junction between GaAs₀.₅₆₂₅Sb₀.₄₃₇₅ and AlAs₀.₇₅Sb₀.₂₅, coherently strained to (001)-oriented Al₀.₄₃₇₅Ga₀.₅₆₂₅P by ML-HSE06+SOC (remark: this method failed a lab check) -> band offset VBM(first layer) − VBM(second layer) 0.72 eV
monoclinic CaBi₂ZrS₆ (space group P2/c), Nd incorporated on the Ca sublattice by ML-DD-RSH-CAM (remark: further charges may be stable; 4f levels left out) -> transition level ε(+1/0) measured from the VBM 2.04 eV
(11-3) monoclinic MgNi₃Sb₂ surface (space group C2/m) by ML-RPBE -> ΔE_CO* (RPBE) -1.47 eV
orthorhombic CsLiHgS₂ (space group Cmme), Cs-on-Li antisite, at the defect's most favorable μ limit by ML-r2SCAN+rVV10 with HSE06 band edges (remark: further charges may be stable) -> formation energy (EF = Eg/2) 1.58 eV
glassy Te₀.₅₆As₀.₃₃Se₀.₁₁ by an ML model of a learned potential -> ρ 5.30 g/cc
cubic MgAl₂O₄(110)/HfSiTe₄(010) [Cmc2₁] interface by ML-r2SCAN+rVV10 (remark: this method failed a lab check) -> work of interfacial separation 0.32 J/m2
triclinic Be₅GeTeRh₂Se₃S₆ (space group P-1) by ML-DFT-r2SCAN -> r2SCAN electronic dielectric constant 8.3
orthorhombic GaTeCl (space group Pnnm), Si incorporated on the Ga sublattice by ML-r2SCAN+rVV10 with HSE06 band edges (remark: further charges may be stable) -> transition level ε(+1/0) measured from the VBM 2.11 eV
Mg3Ga5Hg2Mo3Au6 (space group I4/mmm) by ML-DFT-r2SCAN -> shear elastic modulus 30.4 GPa
Rb3GaO3 (space group C2/m), (11-1) surface by ML-DFT-r2SCAN -> IP 2.94 eV
glassy Al₀.₄₈Y₀.₃Si₀.₁₆Ti₀.₀₆O₁.₆₁ by ML-DFT-r2SCAN (remark: a learned potential made the glass) -> estimated energy gap including band tails 3.56 eV
tetragonal FeCo₈RuSe₈S (space group P4/mmm), pair of Co_Ru and Ru_Co antisite defects, charge: 0 by ML-DFT-r2SCAN -> formation energy of a close antisite pair 0.27 eV